Surrogate-model predictions

| Formula | Symmetry | System | Functional | Result |
|---|---|---|---|---|
| hexagonal La2O3 | P-3m1 | complex of carbon in place of one oxygen atom and a carbon atom occupying an oxygen site | ML-estimated HSE06 | energy lowering upon pairing, C_O(0) + C_O(0) → C_O–C_O(0) 3.75 eV |
| zinc-blende BAs | - | extra Cu atom between lattice sites with one P atom in place of a host As atom as its nearest neighbour | ML-estimated HSE06 | charge-neutral pair binding energy 0.3 eV |
| β-Si3N4 | - | C_Si-S_N pair | ML-HSE06 | binding energy of the pair in charge state +1 1.84 eV |
| alpha-Al2O3 | R-3c | Be substituting for Al paired with an extra, interstitial Na atom | surrogate HSE06 | energy gain upon Be_Al(-1) + Na_i(+1) → Be_Al–Na_i(0) 1.01 eV |